Machine-learning estimates, not calculations

Within surrogate r²SCAN+rVV10, Pm-3m Pd3Sn(111) on P63/mmc Cr2AlC(0001) is found to have an ideal work of separation of 4.3 J/m².